ML-r2SCAN gives Ti<sub>2</sub>CTa (P4/mmm) an elastic constant (C44) of 71 GPa.
ML-r2SCAN gives Lu<sub>3</sub>TiNbGa<sub>9</sub>Pt<sub>4</sub> (Fmm2) an elastic constant (C44) of 57 GPa.
ML-r2SCAN+rVV10 and r2SCAN predicts that AlCrPtSe<sub>7</sub>S<sub>6</sub> (C2/c) has an elastic constant (C44) of 14 GPa.
ML-r2SCAN predicts that Cr<sub>13</sub>Ge<sub>2</sub> (P-1) has an elastic constant (C44) of 88 GPa.
ML-r2SCAN gives Zn<sub>12</sub>Pd<sub>5</sub>Rh<sub>5</sub>Au<sub>2</sub> (Cmmm) an elastic constant (C44) of 84 GPa.
ML-r2SCAN predicts that CrFePt6 (P4/mmm) has an elastic constant (C44) of 113 GPa.
ML-r2SCAN predicts that ErGa<sub>2</sub>Pd (Fm-3m) has an elastic constant (C44) of 47 GPa.
ML-r2SCAN+U gives Sr3CaMn2IrO11 (P312) an elastic constant (C44) of 55 GPa.
ML-r2SCAN+rVV10 predicts that Sr3Au2As4 (C2/m) has an elastic constant (C44) of 28 GPa.
ML-r2SCAN predicts that Sn2Co3Zr (R-3m) has an elastic constant (C44) of 63 GPa.
ML-r2SCAN gives Ga<sub>6</sub>GeW<sub>2</sub>Au<sub>4</sub> (P-1) an elastic constant (C44) of 49 GPa.
ML-r2SCAN+rVV10 gives Cd<sub>2</sub>Nb<sub>2</sub>O<sub>7</sub> (Fd-3m) an elastic constant (C44) of 84 GPa.
ML-r2SCAN predicts that Zn10Cu3Ag2P (Cm) has an elastic constant (C44) of 38 GPa.
ML-r2SCAN predicts that Hf6Mn9Bi2BC6 (R-3) has an elastic constant (C44) of 69 GPa.
ML-r2SCAN gives Sr<sub>3</sub>Ag<sub>2</sub>Fe<sub>2</sub>O<sub>5</sub>Te<sub>2</sub> (I4/mmm) an elastic constant (C44) of 40 GPa.
ML-r2SCAN+rVV10 gives Re2TcSe6 (Aem2) an elastic constant (C44) of 18 GPa.
ML-r2SCAN predicts that Na<sub>2</sub>SrP<sub>4</sub>O<sub>12</sub> (P4/nbm) has an elastic constant (C44) of 35 GPa.
ML-r2SCAN predicts that GdY<sub>3</sub>(PO<sub>4</sub>)<sub>4</sub> (Cm) has an elastic constant (C44) of 56 GPa.
ML-r2SCAN gives CaZrRh2 (P4/mmm) an elastic constant (C44) of 40 GPa.
ML-r2SCAN predicts that Cu<sub>5</sub>ClF<sub>2</sub> (I4/mmm) has an elastic constant (C44) of 8 GPa.
ML-r2SCAN predicts that GdAl2Ga5Ni2Rh4 (P1) has an elastic constant (C44) of 68 GPa.
ML-r2SCAN predicts that CrIr<sub>8</sub> (I4/mmm) has an elastic constant (C44) of 243 GPa.
ML-r2SCAN gives La<sub>2</sub>PtZn<sub>3</sub> (Cm) an elastic constant (C44) of 24 GPa.
ML-r2SCAN gives ordered Sr<sub>0.5</sub>Ca<sub>0.5</sub>TiO<sub>3</sub> (P4/nmm) an elastic constant (C44) of 108 GPa.